| Crystal | Space group | System | Functional | E_f [eV] |
|---|---|---|---|---|
| Mn₄N₅ | I4/m, #87 | neutral manganese monovacancy (VMn), manganese-rich environment | ML-DFT (r2SCAN) | 3.72 |